Within ML-r2SCAN and r2SCAN+rVV10, triclinic ordered K2.25Na0.75F8 (space group P-1) is found to have a refractive index (RI) of 1.50.

orthorhombic Zn2CdS3 (space group Fdd2) was studied in ML-HSE, where its refractive index (RI) equals 2.3.

triclinic AlGdO3 (space group P-1) was studied in ML-PBEsol+U, where its refractive index (RI) equals 1.9.

trigonal Mo2Te3Sb (space group P3m1) was studied in ML-r2SCAN and r2SCAN+rVV10, where its refractive index (RI) equals 4.1.

Ba(O3)Cl (space group P21/m) was studied in ML-r2SCANh, of the electrons alone, at long wavelengths, where its refractive index (RI) equals 1.7.

NdTaO4 (space group C2/c) was studied in ML-r2SCAN, of the electrons alone, at long wavelengths, where its refractive index (RI) equals 2.1.

CoF3 (space group Cmmm) was studied in ML-HSE, where its refractive index (RI) equals 1.63.

monoclinic Mo2Co3Al9O24 (space group C2/m) was studied in ML-r2SCANh, of the electrons alone, at long wavelengths, where its refractive index (RI) equals 2.0.

Gd2O2S (space group I212121) was studied in ML-HSE, where its refractive index (RI) equals 2.1.

Within ML-HSE06, of the electrons alone, at long wavelengths, orthorhombic CeLi2O3 (space group Cmcm) is found to have a refractive index (RI) of 1.9.

PbSeS (space group Ima2) was studied in ML-HSE, where its refractive index (RI) equals 3.4.

Within ML-r²SCAN, trigonal GdCsO2 (space group P-3m1) is found to have a refractive index (RI) of 2.0.

KTlTcF6 (space group P-31c) was studied in ML-HSE, where its refractive index (RI) equals 1.53.

monoclinic NiRb2H6 (space group Cm) was studied in ML-r²SCAN, where its refractive index (RI) equals 1.67.

Within ML-r²SCAN, ZnN2 (space group Pna21) is found to have a refractive index (RI) of 2.2.

monoclinic GaCuAgCl6 (space group C2/m) was studied in ML-r2SCAN+U and HSE06, where its refractive index (RI) equals 1.8.